ML-HSE06 predicts that rhombohedral Zr3La4O12 (R-3) has a predicted band gap of 5.67 eV. ML-HSE06 gives orthorhombic SrRb2O2 (Pmma) a predicted band gap of 2.84 eV. ML-HSE06 gives triclinic Al16As8I13Br11 (P1) a predicted band gap of 2.92 eV. ML-HSE06 predicts that monoclinic Ga2Se (C2/m) has a predicted band gap of 0.00 eV. ML-HSE06 predicts that tetragonal Au7Sr2Sb (P-4m2) has a predicted band gap of 0.00 eV. ML-HSE06 predicts that orthorhombic GaSr3P3 (Pnma) has a predicted band gap of 1.24 eV. ML-HSE06 predicts that tetragonal ZnMgSe2 (P-4m2) has a predicted band gap of 2.91 eV. ML-HSE06 predicts that Ag7AuSF12 (I4/m) has a predicted band gap of 0.39 eV. ML-HSE06 predicts that orthorhombic SrF3 (Pmmn) has a predicted band gap of 3.23 eV. ML-HSE06 predicts that orthorhombic Ho2PSe (Pmmn) (remark: 4f levels left out) has a predicted band gap of 0.00 eV. ML-HSE06+D3 gives monoclinic SnF3 (P2/c) a predicted band gap of 4.48 eV. ML-HSE06 predicts that hexagonal In3Hf2Se6 (P-6m2) has a predicted band gap of 0.00 eV. ML-HSE06 gives Sr2FeSnSe6 (R3m) a predicted band gap of 0.00 eV. ML-DD-r2SCANH with spin-orbit coupling predicts that Sr8Ta4WO21 (I-42d) has a predicted band gap of 5.76 eV. ML-HSE06 predicts that cubic Ga26ReSb27 (F-43m) has a predicted band gap of 0.49 eV. ML-HSE06 gives orthorhombic ZnBaNa2I6 (Cmc2_1) a predicted band gap of 4.09 eV. ML-HSE06 predicts that TiW2O8 (C2/m) has a predicted band gap of 3.68 eV. ML-HSE06 gives trigonal IrRuMgBa3O9 (P-3m1) a predicted band gap of 1.10 eV. ML-HSE06 gives Be2GaAl3O8 (P21/c) a predicted band gap of 7.30 eV. ML-HSE06 predicts that monoclinic TiAlGaBeO6 (Cm) has a predicted band gap of 4.50 eV. ML-HSEsol predicts that Na2PtO3 (P2/c) has a predicted band gap of 3.32 eV. ML-HSE06 gives triclinic Si38H8F20Mo2P2O8 (P-1) a predicted band gap of 1.74 eV. ML-evGW0 predicts that orthorhombic WV2Sr3Ba7O15 (Cmc2_1) has a predicted band gap of 1.83 eV. ML-HSE06 gives orthorhombic Zn7Mg7C4N4 (Cmm2) a predicted band gap of 0.47 eV. ML-HSE06 predicts that orthorhombic BiBa6Se4 (Cmcm) has a predicted band gap of 0.00 eV. ML-HSE06 predicts that Al6MoO12 (R-3) has a predicted band gap of 3.43 eV. ML-HSE06 gives orthorhombic SbBF8 (Cmcm) a predicted band gap of 7.05 eV. ML-HSE06 predicts that Na6MgBr6Cl2 (Fm-3m) has a predicted band gap of 5.62 eV. ML-HSE06 gives Li4VMn3Se8 (Cm) a predicted band gap of 0.00 eV. ML-HSE06 gives monoclinic TaCs5O5 (C2/c) a predicted band gap of 3.51 eV. ML-HSE06 gives orthorhombic Hg2GaI5 (Cmcm) a predicted band gap of 2.27 eV. ML-HSE06 predicts that monoclinic BiPtSr2O6 (C2/m) has a predicted band gap of 0.92 eV.